Estimated by a model fitted to DFT

V3Ge(110)/SiO2(110) [I-42d] junction
functional: estimated r2SCAN+rVV10
remark: this method failed a lab check: work of separation
work of separation: 2.7 J/m²

MgSiAs2(110)/MgGeAs2(110) junction
functional: estimated r2SCAN+rVV10
work of separation: 1.5 J/m²

YGe3(010)/Sr2Sn(001) junction
functional: estimated r2SCAN+rVV10
remark: this method failed a lab check: work of separation
work of separation: 1.5 J/m²

Ru(0001)/LiTl(110) junction
functional: estimated r2SCAN+rVV10
work of separation: 2.8 J/m²

FeSe2(010)/Ca4Sb2O(001) junction
functional: estimated r2SCAN+rVV10
work of separation: 0.7 J/m²

LaSe(100)/Th(111) junction
functional: estimated r2SCAN+rVV10
work of separation: 1.3 J/m²

P63/mcm Y5Si3(10-10) on Fm-3m LaP(100)
functional: estimated r2SCAN+rVV10
remark: this method failed a lab check: work of separation
work of separation: 1.7 J/m²

F-43m BN(100) on Pm-3m K3AuO(100)
functional: estimated r2SCAN+rVV10
work of separation: 1.4 J/m²

MnO2(110)/Cu2ZnGeSe4(101) junction
functional: estimated r2SCAN+rVV10
work of separation: 1.2 J/m²

GdScO3(110)/MgTi2O5(110) junction
functional: estimated r2SCAN+rVV10
work of separation: 1.8 J/m²

Al(100)/SnO2(100) junction
functional: estimated r2SCAN+rVV10
remark: this method failed a lab check: work of separation
work of separation: 2.7 J/m²

ZrAl3(001)/TiSi2(001) [Fddd] junction
functional: estimated r2SCAN+rVV10
work of separation: 2.9 J/m²